{"compound": "PbMg2ZrO6", "space_group": "No. 148", "system": "zirconium vacancy migration, ion charge: 4, path: the easiest", "method": "ML-HSE06 on a learned potential's paths", "migration barrier Em [eV]": 2.80}
{"compound": "HfNi2Ga in contact with Si (001), with Ba segregated at the interface", "method": "ML-r2SCAN with HSE06 band edges", "remark": "this method failed a lab check", "n-type barrier height [eV]": 0.30}
{"compound": "CoLu/a-ZrO2 stack, with 2 O/nm² at the interface", "method": "ML-DFT (r2SCAN)", "remark": "a learned potential made the glass", "unrelaxed W_sep [J m-2]": 4.13}
{"compound": "(112) Y7BiN7 surface", "space_group": "No. 123", "method": "ML-DFT (r2SCAN)", "work function φ [eV]": 2.70}
{"compound": "(311) CaY2O4 surface", "space_group": "No. 227", "method": "ML-DFT (PBEsol)", "E_vac − E_VBM [eV]": 4.06}
{"compound": "GaCu3Ni3O8", "space_group": "No. 87", "system": "neutral vacant oxygen site (Va_{O}), O-rich", "method": "ML-DFT (r2SCAN)", "energy of formation [eV]": 2.52}
{"compound": "Pnma Sb2S3(100) on F-43m GaN(110)", "method": "ML-r2SCAN+rVV10 with HSE06 band edges", "barrier height for holes going from Sb2S3 to GaN [eV]": 0.75}
{"compound": "amorphous Si61Sc16Al14La9 oxynitride with 21% N", "method": "an ML model of a learned potential", "mass density [g/cc]": 3.17}